ML estimates for materials that may not exist (not calculations).

With ML-r²SCAN, we obtain for GeTi (space group P6<sub>3</sub>/mmc) a reflectivity at 650 nm of 49.0 %.
Calculations on CuNb2F14 (space group C2) with ML-r2SCAN+rVV10 yield a mass per unit volume of 3.82 g/cm^3.
With ML-r²SCAN, we obtain for MgYZn (space group Pm) a bulk modulus B of 55 GPa.
With ML-r²SCAN, we obtain for Mg15Hf48CrN16 (space group Fmm2) an atomisation energy per atom of 5.89 eV/atom.